Values estimated by a neural network for real and hypothetical materials:

Task: estimate the ML-r2SCAN+rVV10 result for amorphous Nb57W21Lu15Si7 oxide (remark: a learned potential made the glass).
Answer: density 4.91 g/cm³

Task: estimate the ML-r2SCAN result for a-Y16.9Si12.9La10.4O46.1N13.8 (remark: a learned potential made the glass).
Answer: formation energy E_f -3.03 eV per atom

Task: estimate the ML-r2SCAN+rVV10 result for AgF5 (P1).
Answer: formation enthalpy -0.73 eV per atom

Q: What does ML-r2SCAN give for ordered Hf1.75Ti0.25AlC (P63/mmc)?
A: The formation enthalpy is -0.78 eV per atom.

Task: estimate the ML-r2SCANh result for a neutral oxygen vacancy in W2La4TeO15 (C2/c) (O-rich).
Answer: defect formation enthalpy ΔH_f 1.97 eV

Task: estimate the ML-r2SCAN result for the (001) surface of Ga2S3 (C2/m).
Answer: ionisation energy 6.48 eV

Q: What does ML-HSE06+SOC give for the InGaSb (In content 43.75%)–InAlSb (In content 37.5%) heterointerface (substrate: In0.25Al0.75Sb(001)) (remark: this method failed a lab check)?
A: The valence band step from In0.375Al0.625Sb to In0.4375Ga0.5625Sb is 0.28 eV.

Q: What does ML-r2SCAN give for the Ge_Pt + Pt_Ge antisite pair in PtGe (Pnma) (charge: 0)?
A: The antisite pair formation energy (nearby sites) is 2.38 eV.

Q: What does an ML model of the study of adsorption in HSE06+D4 (starting from r2SCAN's structures) give for a (11-23)-oriented surface of Zr3As (R-3c)?
A: The E_ads(Cl) from HSE06+D4 is -3.36 eV.

Q: What does ML-r2SCAN+rVV10 give for a-Al47O18N35 (remark: a learned potential made the glass)?
A: The ΔE_f is -1.94 eV per atom.

Q: What does ML-r2SCAN+rVV10 give for the (100) surface of Sr3Ca2Tb6Mn4O20 (C2/m) (remark: 4f levels left out)?
A: The ionisation energy is 3.06 eV.

Q: What does ML-r2SCAN+rVV10 give for BeMg2Te3 (Cmc21)?
A: The electron effective mass is 0.44 m_0.

Q: What does ML-r2SCAN give for amorphous La70Co30 oxide (remark: a learned potential made the glass)?
A: The static relative permittivity is 22.7.

Task: estimate the ML-r2SCAN result for C7H5CaNO5 (P21/c).
Answer: isotopically pure average lattice thermal conductivity at 300 K (r2SCAN, BTE) 1.83 W m⁻¹ K⁻¹

Q: What does ML-r2SCAN+rVV10 with HSE06 band edges give for Y2GeO5(110) on top of LiH(100)?
A: The valence band step from LiH to Y2GeO5 is -2.29 eV.

Q: What does ML-r2SCAN give for a film of largely disordered Ni3Hf on ZrO2 (remark: a learned potential made the glass)?
A: The ideal work of separation with unrelaxed surfaces is 3.79 J/m2.

Task: estimate the ML-r2SCAN+rVV10 with HSE06 band edges result for Cu(111) on a fluorite-type CdF2(110) substrate.
Answer: electron Schottky barrier 0.92 eV

Q: What does ML-r2SCAN+rVV10 give for BaCuAl (R-3m)?
A: The estimated bandgap energy is 0.00 eV.

Q: What does ML-r2SCAN+rVV10 give for LiGeTe2 (I4/mcm)?
A: The estimated bandgap energy is 0.00 eV.

Task: estimate the ML-r2SCAN, quasi-harmonic to first order result for V4Ca4Na4LiO16F (I-4).
Answer: direction-averaged linear expansion coefficient α_L(300 K) computed with the r2SCAN functional 17.3 ppm/°C

Task: estimate the ML-r2SCAN result for Bi2GeO5 (C2/c) (remark: without LO-TO splitting).
Answer: top zone-centre optical mode 806 1/cm

Q: What does ML-r2SCAN+rVV10 give for In2AgNaSe4 (I-4)?
A: The m_h is 0.90 m_0.

Task: estimate the ML-r2SCAN with HSE06's shift result for amorphous Si35Ge6Te59 (remark: a learned potential made the glass; this method failed a lab check).
Answer: estimated Tauc band gap 1.12 eV

Q: What does ML-r2SCAN give for ScRuIrSn (F-43m)?
A: The modulus of elasticity in shear is 109 GPa.